# ML estimates for known or invented materials

formula & theory & remark & hole barrier from the first layer into the second [eV] \\
\hline
Ba0.5Ca0.5HfO3/BaTi0.75Ge0.25O3 interface on a (001) BaSnO3 substrate & an ML model of a dielectric-dependent hybrid + spin-orbit coupling & this method failed a lab check & -0.72 \\
strontium hafnate/BaZr0.75Hf0.25O3 interface on a (001) Ba0.5Sr0.5ZrO3 substrate & an ML model of a dielectric-dependent hybrid + spin-orbit coupling & this method failed a lab check & -0.13 \\
Sr0.5Pb0.5Zr0.75Ti0.25O3/CaSnO3 on PbZr0.25Ti0.75O3(001) & an ML model of a dielectric-dependent hybrid + spin-orbit coupling & this method failed a lab check & 1.73 \\
KTa0.5Nb0.5O3/Ba0.5Sr0.5Zr0.75Sn0.25O3 interface on a (001) SrHfO3 substrate & an ML model of a dielectric-dependent hybrid + spin-orbit coupling & this method failed a lab check & 0.64 \\
lead titanate/potassium niobate interface on a (001) LaInO3 substrate & an ML model of a dielectric-dependent hybrid + spin-orbit coupling & this method failed a lab check & 0.72 \\
lead hafnate/LaAl0.25Sc0.75O3 interface on a (001) SrTiO3 substrate & an ML model of a dielectric-dependent hybrid + spin-orbit coupling & this method failed a lab check & 0.82 \\
NaTa0.5Sb0.5O3/LaAl0.75Y0.25O3 on NdGaO3(001) & an ML model of a dielectric-dependent hybrid + spin-orbit coupling & this method failed a lab check & -0.67 \\
potassium tantalate/BiYO3 interface on a (001) PbHf0.75Sn0.25O3 substrate & an ML model of a dielectric-dependent hybrid + spin-orbit coupling & this method failed a lab check & -0.83 \\
lead titanate/Sr0.5Pb0.5HfO3 interface on a (001) YInO3 substrate & an ML model of a dielectric-dependent hybrid + spin-orbit coupling & this method failed a lab check & 0.23 \\
β-Al0.25In0.5Ga1.25O3/β-Al1.25In0.25Ga0.5O3 interface on a (010) β-Al1.5Ga0.5O3 substrate & an ML model of a dielectric-dependent hybrid + spin-orbit coupling & this method failed a lab check & 0.36 \\
BiSc0.75In0.25O3/CaZrO3 on SrTiO3(001) & an ML model of a dielectric-dependent hybrid + spin-orbit coupling & this method failed a lab check & 1.35 \\
silver niobate/K0.5Ag0.5NbO3 interface on a (001) KTaO3 substrate & an ML model of a dielectric-dependent hybrid + spin-orbit coupling & this method failed a lab check & 0.38 \\
β-Al0.75Ga1.25O3/β-Al1.5In0.5O3 interface on a (010) β-Al0.25Ga1.75O3 substrate & an ML model of a dielectric-dependent hybrid + spin-orbit coupling & this method failed a lab check & 0.26 \\
LaScO3/SrSnO3 on K0.5Ag0.5SbO3(001) & an ML model of a dielectric-dependent hybrid + spin-orbit coupling & this method failed a lab check & 0.78 \\
SrHf0.75Sn0.25O3/lead hafnate interface on a (001) BiAl0.25Sc0.75O3 substrate & an ML model of a dielectric-dependent hybrid + spin-orbit coupling & this method failed a lab check & -1.38 \\
Ca0.5Pb0.5ZrO3/sodium tantalate interface on a (001) K0.5Ag0.5Nb0.75Sb0.25O3 substrate & an ML model of a dielectric-dependent hybrid + spin-orbit coupling & this method failed a lab check & 1.17 \\
potassium tantalate/sodium tantalate interface on a (001) Ba0.5Pb0.5TiO3 substrate & an ML model of a dielectric-dependent hybrid + spin-orbit coupling & this method failed a lab check & 0.02 \\
lanthanum scandate/barium stannate interface on a (001) LSAT substrate & an ML model of a dielectric-dependent hybrid + spin-orbit coupling & this method failed a lab check & 0.81 \\
PbSnO3/NaSbO3 on CaTiO3(001) & an ML model of a dielectric-dependent hybrid + spin-orbit coupling & this method failed a lab check & 1.68 \\
Ba0.5Pb0.5Zr0.5Sn0.5O3/lanthanum lutetium oxide interface on a (001) Sr0.5Pb0.5SnO3 substrate & an ML model of a dielectric-dependent hybrid + spin-orbit coupling & this method failed a lab check & -0.30 \\
Ba0.5Sr0.5Sn0.25Ge0.75O3/PbHf0.5Ti0.5O3 on LaScO3(001) & an ML model of a dielectric-dependent hybrid + spin-orbit coupling & this method failed a lab check & -0.87 \\
β-Al1.25In0.25Ga0.5O3/β-Al0.25Ga1.75O3 interface on a (−201) β-Al0.75Ga1.25O3 substrate & an ML model of a dielectric-dependent hybrid + spin-orbit coupling & this method failed a lab check & -0.04 \\
CaSn0.5Ti0.5O3/potassium niobate interface on a (001) KTa0.75Nb0.25O3 substrate & an ML model of a dielectric-dependent hybrid + spin-orbit coupling & this method failed a lab check & -0.47 \\
β-In0.5Ga1.5O3/β-AlIn0.5Ga0.5O3 interface on a (001) β-Al0.75Ga1.25O3 substrate & an ML model of a dielectric-dependent hybrid + spin-orbit coupling & this method failed a lab check & 0.11 \\
K0.5Na0.5NbO3/SrHf0.25Ge0.75O3 interface on a (001) SrTiO3 substrate & an ML model of a dielectric-dependent hybrid + spin-orbit coupling & this method failed a lab check & -0.01 \\
KTaO3/La0.5Y0.5ScO3 on La0.5Bi0.5InO3(001) & an ML model of a dielectric-dependent hybrid + spin-orbit coupling & this method failed a lab check & 0.13 \\
Sr0.5Pb0.5Zr0.75Ti0.25O3/BaSn0.25Ti0.75O3 interface on a (001) BaTiO3 substrate & an ML model of a dielectric-dependent hybrid + spin-orbit coupling & this method failed a lab check & 0.99 \\
CaSnO3/PbZr0.25Ti0.75O3 on LaScO3(001) & an ML model of a dielectric-dependent hybrid + spin-orbit coupling & this method failed a lab check & -1.70 \\
β-In0.5Ga1.5O3/β-In0.25Ga1.75O3 on β-Al0.5Ga1.5O3(−201) & an ML model of a dielectric-dependent hybrid + spin-orbit coupling & this method failed a lab check & 0.19 \\
β-Al0.75In0.25GaO3/β-Sc0.25Y1.75O3 interface on a (001) β-Ga2O3 substrate & an ML model of a dielectric-dependent hybrid + spin-orbit coupling & this method failed a lab check & 0.00 \\
Ba0.5Sr0.5ZrO3/LaSc0.5Lu0.5O3 interface on a (001) PrScO3 substrate & an ML model of a dielectric-dependent hybrid + spin-orbit coupling & this method failed a lab check & -0.82 \\
silver niobate/K0.5Ag0.5Nb0.5Sb0.5O3 interface on a (001) Ba0.5Sr0.5TiO3 substrate & an ML model of a dielectric-dependent hybrid + spin-orbit coupling & this method failed a lab check & 0.77 \\